Formula	Functional	Remark	Formation energy [eV atom⁻¹]
amorphous Ni36La35Zr29 oxide	ML-r2SCAN+rVV10	a learned potential made the glass	-3.17
a-S53Se19Si28	ML-r2SCAN+rVV10	a learned potential made the glass	-0.49
amorphous Ti56Si44 oxide	ML-r2SCAN+rVV10	a learned potential made the glass	-3.12
a-Hf0.79Zr0.13Si0.08O2	ML-r2SCAN+rVV10	a learned potential made the glass	-3.67
amorphous La44Zr26Fe23Sr7 oxide	ML-r2SCAN+rVV10	a learned potential made the glass	-3.40
amorphous B at 3.324 g/cm³	ML-r2SCAN+rVV10	a learned potential made the glass	0.29
amorphous Zn74Si15W11 oxide	ML-r2SCAN+rVV10	a learned potential made the glass	-1.97
a-Si0.57Mg0.43OxNy (N/(N+O) = 0.35)	ML-r2SCAN+rVV10	a learned potential made the glass	-2.30
a-Si0.36Ge0.32B0.22P0.1O1.94	ML-r2SCAN+rVV10	a learned potential made the glass	-2.39
a-Al0.58Hf0.42OxNy (N/(N+O) = 0.45)	ML-r2SCAN+rVV10	a learned potential made the glass	-2.51
a-La0.5Si0.5OxNy (N/(N+O) = 0.17)	ML-r2SCAN+rVV10	a learned potential made the glass	-3.09
a-Ta0.63Y0.24Al0.13OxNy (N/(N+O) = 0.22)	ML-r2SCAN+rVV10	a learned potential made the glass	-2.85